Q: What does ML-r²SCAN+rVV10 give for tin(100) (I41/amd) grown on ditellurium pentoxide (001) (P21) (remark: this method failed a lab check)?
A: The work of separation is 0.8 J/m².